# ML estimates (not calculations)

CuZn(110) on LiCl(110) (rock salt structure)
functional: ML-r2SCAN+rVV10 with HSE06 band edges
Schottky barrier Φn: 4.11 eV

50TiO2-50PbO glass (mol%)
functional: ML-r2SCAN with HSE06's shift
remark: a learned potential made the glass; this method failed a lab check
predicted Tauc bandgap Eg: 3.48 eV

NbN/GaN (0001) interface
functional: ML-DFT-r2SCAN
interfacial energy: 0.01 J/m²

monolayer InSe on RuAl(110)
functional: ML-r2SCAN+rVV10 with HSE06 band edges
remark: this method failed a lab check
Schottky barrier Φn: 0.84 eV

Fm-3m HfO2 (111)/P63/mmc MoSe2 (0001) interface
functional: ML-r2SCAN+rVV10 with HSE06 band edges
VBO (HfO2 − MoSe2): -2.38 eV

32.2SnO2-30GeO2-26.7WO3-11.1Ga2O3 glass (mol%)
functional: ML-r2SCAN+rVV10
remark: a learned potential made the glass
mass density ρm: 5.40 g cm⁻³

RhO2/Si (001) interface
functional: ML-r2SCAN with HSE06 band edges
remark: this method failed a lab check
Schottky barrier Φn: 0.61 eV

Sr2ZnSe3 [Pnma], Zn migration by the vacancy mechanism, charge: 2, path: the easiest
functional: ML-HSE06 on a learned potential's paths
migration barrier: 1.37 eV